Au3Pt2Sc8 (space group No. 65) by ML-r2SCAN meta-GGA => unscreened Drude plasma energy 2.46 eV
ScY3 (space group No. 25) by ML-r2SCAN meta-GGA => interband part of Im ε(ω) at a photon energy of 2 eV 19.1
Lu2Ti12InGe13 (space group R3m) by ML-r2SCAN meta-GGA => universal anisotropy index (5G_V/GR + KV/KR − 6) 0.169
Co4In2SiTi9 (space group No. 132) by ML-r2SCAN meta-GGA => electrical resistivity times electron MFP 28.4 ×10⁻¹⁶ Ω m²
ClGeHNa4O5Zn (space group No. 7) by ML-r2SCANh, of the electrons alone, at long wavelengths => refractive index 1.587
Ni2V4O9 (space group P213) by ML-DFT (PBEsol) => Young's modulus 209 GPa
Ca9Cu9Ni5Rh6Sn6 (space group No. 8) by ML-r2SCAN meta-GGA => characteristic Debye temperature Θ 292 K
CoPa2Se5Zr (space group No. 36) by ML-r2SCAN meta-GGA => electrical resistivity times electron MFP 67 ×10⁻¹⁶ Ω m²
dirhodium phosphide (110)/PtAl(100) by ML-r2SCAN+rVV10 => Φ(Rh2P) − Φ(PtAl) 0.34 eV
H2KN3O9 (space group No. 1), Cl_O by ML-HSE06 hybrid DFT (remark: further charges may be stable) => charge-state transition level (+/0) under the CBM 3.36 eV
AuSiY (space group No. 189) by ML-r2SCAN meta-GGA => Pugh's ratio B/G 1.81
CuIIr (space group No. 74) by ML-r2SCAN meta-GGA => interband part of Im ε(ω) at a photon energy of 1.5 eV 11.1